CuAl2 in contact with AlP (110) was studied in ML-r²SCAN with HSE06 band edges (remark: this method failed a lab check), where its electron barrier equals 0.75 eV.
Pd3Sn (111) on top of GaAs (111)A, coincidence cell 3 was studied in ML-r²SCAN+rVV10 (remark: this method failed a lab check), where its work of separation equals 1.80 J/m².
Within ML-r2SCAN, a dilute Sn solute in Cr (Im-3m) is found to have a heat of solution from its element of 1.06 eV.
Cu8Ga7TaO16 (P1, triclinic) (at a temperature of 300 K) was studied in ML-r2SCAN, where its isotopically pure lattice thermal conductivity equals 2.03 W/(m K).